Calculated results with some random noise added

Crystal	Symmetry	System	Functional	Transition level above valence band (-1/-2) [eV]
monoclinic hafnium oxide	P2₁/c	defect pair of a W substitutional on Hf and a Si substitutional on Hf	approximate HSE	5.17